{"formula": "amorphous Sr oxynitride with 45% N", "xc": "ML-r²SCAN+rVV10", "remark": "a learned potential made the glass", "energy of formation [eV/atom]": -1.70}
{"formula": "Y3Zr2Te", "sg": "C2/m, monoclinic", "xc": "ML-DFT (r2SCAN)", "estimated Eg [eV]": 0.00}